# A fitted model's guesses for real and hypothetical materials (not first-principles results)

compound  space group  theory  resistivity ρ at 300 K [μΩ-cm]
MnNi2Al3  #164  ML-r²SCAN  14.9
SrCa3Cd2  #191  ML-GGA-PBEsol  32.1
Co5Ge  Cmmm  ML-GGA-PBEsol  13.3
YCo2GeN  #63  ML-r²SCAN  39.2
Sc3IrLa3Ge2  #189  ML-r²SCAN  184
Tl3Ga2Ag7S3  #164  ML-r²SCAN  45.0
Sn3Si  #59  ML-r²SCAN  19.4
ErNiSn  #51  ML-r²SCAN  32.1